# Surrogate-model predictions for materials that may not exist (not simulated directly)

With ML-r²SCAN+rVV10 with HSE06 band edges, we obtain for the cubic Co2MnAl (110)/SrTiSi3O9 (0001) (P-6c2) contact (remark: this method failed a lab check) an electron barrier of 1.64 eV.

Calculations on the tetragonal CoGa3 (001)/orthorhombic Bi2TeO5 (100) contact with ML-r²SCAN+rVV10 with HSE06 band edges (remark: this method failed a lab check) yield an electron barrier of 0.70 eV.